Machine-learning estimates, not calculations

[surrogate r²SCAN+rVV10] TiIr₃(100)/tin niobate (100) interface (remark: this method failed a lab check: work of separation): work of interfacial separation = 1.39 J m-2
[surrogate r²SCAN+rVV10] zirconium dodecaboride (111)/LiTa₃O₈(010) interface (remark: this method failed a lab check: work of separation): work of interfacial separation = 2.02 J m-2
[surrogate r²SCAN+rVV10] Fm-3m CaO(100) on R-3m RbHoO2(10-11): work of interfacial separation = 0.42 J m-2
[surrogate r²SCAN+rVV10] Ir₃Ge₇(100)/CuAu(001) interface: work of interfacial separation = 3.03 J m-2
[surrogate r²SCAN+rVV10] calcium(111)/baddeleyite-type zirconia(−111) (remark: this method failed a lab check: a work of adhesion's change between two substrates): work of separation (WoS) = 1.31 J m-2
[surrogate r²SCAN+rVV10] osmium(0001)/WSi-terminated pentatungsten trisilicide (110) (remark: this method has passed no lab check, and failed one on pairs that react): work of separation (WoS) = 5.08 J m-2
[surrogate r²SCAN+rVV10] dimolybdenum boride (001)/SrNbO₃(100) interface: work of interfacial separation = 2.73 J m-2
[surrogate r²SCAN+rVV10] hafnium digermanide (021)/BiCuS₂(001) interface (remark: this method failed a lab check: work of separation): work of interfacial separation = 0.74 J m-2
[surrogate r²SCAN+rVV10] Nb₂Se(100)/zinc metavanadate (001) interface (remark: this method failed a lab check: work of separation): work of interfacial separation = 1.55 J m-2
[surrogate r²SCAN+rVV10] Zr₃Te(100)/hafnium nitride (100) interface: work of interfacial separation = 2.19 J m-2
[surrogate r²SCAN+rVV10] lanthanum(001)/α-cristobalite-type silica(001) (remark: this method failed a lab check: a work of adhesion's change between two substrates): work of separation (WoS) = 2.93 J m-2
[surrogate r²SCAN+rVV10] nickel(II) sulfide (11-20)/copper(110) interface: work of interfacial separation = 2.21 J m-2